## orthorhombic AuRh3Zn2 (space group Cmmm)
ML-r2SCAN meta-GGA results
unscreened plasma frequency: 5.06 eV

## BaCu2AgGa (space group Imm2)
ML-r2SCAN meta-GGA results
unscreened plasma frequency: 4.44 eV